# Predictions of a model fitted to DFT for real and hypothetical materials

We ran ML-HSE06 on Te on Al's site in AgAlTe2 (I-42d) (remark: further charges may be stable) and found that its (1+/0) level relative to the valence band maximum is 0.57 eV. We ran an ML model of the study of a defect (r²SCAN, against HSE06's band edges) on a Co interstitial defect (Co(i)) in tetragonal Zr3GeO8 (I-42m, #121) (remark: further charges may be stable) and found that its mid-gap defect formation energy in the most favourable chemical-potential limit is 2.90 eV. When monoclinic Mn2Zn3O8 (manganese zinc oxide) (C2/m, #12) is calculated with ML-r²SCAN, the formation enthalpy is -1.51 eV per atom. We ran ML-r²SCAN on a (201) slab of tetragonal Fe2MnGe (iron manganese germanide) (P42/mmc, #131) and found that its E_vac − EF is 4.25 eV.